Approximate values: calculated results with some random noise added.

The predicted unrelaxed W_sep for a crystalline TaTiN2 gate electrode on a-HfSiO4 (remark: a learned potential made the glass), using approximate r²SCAN, is about 0.7 J/m².
Evaluating the valence band offset (GaN relative to Ta2O5) for F-43m GaN(110) on C2/c Ta2O5(110) with approximate r²SCAN+rVV10 with HSE06 band edges gives about 1.4 eV.
Question: For Na in Ir at 700 K, what is the grain boundary segregation free energy in approximate r²SCAN? Answer: -0.4 eV.
Our approximate r²SCAN estimate of the Em (3D) for Ge migration by the interstitial mechanism in InP (F-43m, zinc-blende, charge +2) is 1.3 eV.
The approximate r²SCAN number for the ΔEm ([0 0 1] direction) of migration of the Ta_Zr–v_Zr pair in O2Zr (P21/c, monoclinic, charge state -3) is 3.21 eV.
When the vacancy–B complex (v_Si–B_Si) in 4H-CSi (P63mc) (remark: B_Si–v_Si can rearrange into a lower defect) is treated with approximate HSE, the transition level ε(2−/3−) measured down from the CBM is about 0.23 eV.
Result for the Mg–B complex (Mg_Si–B_Si) in β-N4Si3 (P63/m), approximate r²SCAN level, lowest total energy found for defects 3.89 Å apart minus that of the nearest pair in the -3 charge state: 0.06 eV.
According to approximate r²SCAN+rVV10 with HSE06 band edges, the conduction band offset (NdSF relative to ZnPdF6) for P4/nmm NdSF(001) on R-3 ZnPdF6(11-20) (remark: 4f levels left out) equals about 1.5 eV.
Q: What is the approximate r²SCAN ΔEm ([0 0 1] direction) for B hopping between interstitial positions in O4SiZr (I41/amd, zircon-type, charge state +3)? A: 0.35 eV.
Method: approximate r²SCAN+rVV10 with HSE06 band edges; property: valence band offset (Bi2Te2S relative to InSe); structure: the 2D heterostructure InSe/Bi2Te2S (remark: this method failed a lab check: barrier for holes); value: 0.52 eV.
Result for a Ge-on-La substitution (Ge_La) in A-type La2O3, approximate HSE level, metastable acceptor ionization energy (0/−): 2.4 eV.
For In2Se3-oct on TiNBr, the approximate r²SCAN+rVV10 with HSE06 band edges conduction band offset (In2Se3-oct relative to TiNBr) is -0.39 eV.
The approximate r²SCAN value of the activation energy of diffusion for migration of the In_Ru–v_Ru pair in Ru (P63/mmc, hcp) is about 5.0 eV.
The approximate PBE0 value of the transition level ε(−/2−) measured from the VBM for the Si–F complex (Si_Y–F_O) in cubic O3Y2 is about 5.7 eV.
The binding energy of the complex for neutral pair from neutral constituents (energy cost of separating the pair) for the vacancy–Sc complex (v_O–Sc_Mg) in B1 MgO, according to approximate HSE, is about 0.44 eV.
Using approximate r²SCAN, we find that the binding energy of the complex for (v_O-v_O)^{4+} from v_O^{2+} + v_O^{2+} (energy cost of separating the pair) for a vacancy of O next to a vacancy of O in hexagonal La2O3 (P-3m1) (remark: v_O–v_O(+4) may not be converged) is about -0.76 eV.
For Si hopping between interstitial positions in AlLaO3 (R-3c, rhombohedral, charge state 0) (remark: r2SCAN's barrier changed by -0.34 eV from the smaller supercell to the larger, so it may not be converged in the cell's size), we find the approximate r²SCAN Em (3D) to be about 1.58 eV.
For the binding energy of the complex for neutral pair from neutral constituents (energy cost of separating the pair) of the La–Ca complex (La_Al–Ca_Al) in alpha-Al2O3 (R-3c), approximate HSE yields about 1.03 eV.
